Estimated by a model fitted to DFT

Task: estimate the surrogate r2SCAN result for mobile interstitial Si, q = +2 in AlN in P63mc (wurtzite).
Answer: migration enthalpy 1.35 eV

Q: What does ML-estimated r2SCAN give for Sr migration by the vacancy mechanism in SiC in F-43m (3C, on C's site, paired with a vacancy of C, charge +2)?
A: The hopping barrier for long-range diffusion is 5.28 eV.

Task: estimate the ML-predicted HSE06 result for a vacancy on the Hf site beside substitutional In on the Hf sublattice in monoclinic HfO2.
Answer: fixed-charge binding energy for In_Hf(0) + v_Hf(+1) → In_Hf–v_Hf(+1) 0.71 eV

Task: estimate the ML-estimated HSE06 result for a Sc_Al substitution beside a Mg_Al substitution in α-Al2O3.
Answer: fixed-charge binding energy (q = 0) 0.24 eV